RhAsS₃ (Pnma) was studied in ML-r2SCAN+D4, where its ΔH_f equals -0.38 eV per atom.

Within ML-r2SCAN with HSE06's shift, amorphous La62Zr38 oxide (remark: a learned potential made the glass; this method failed a lab check) is found to have a predicted optical band gap E_g from the Tauc plot of 5.17 eV.

Within ML-r2SCAN, the Mo-Rh-Sn compound MoRh₂Sn₄ (Immm) is found to have an incompressibility of 129 GPa.

Within ML-r2SCAN, Y₂Zr₂AlSb (yttrium zirconium aluminum antimonide) (P4̄m2) is found to have an electrical resistivity at 300 K of 65 micro-ohm cm.